| Formula | Symmetry | Theory | Polaron-renormalized hole effective mass [m0] |
|---|---|---|---|
| LaMgCuAs₂ | Pcca, no. 54 | ML-r²SCAN | 0.39 |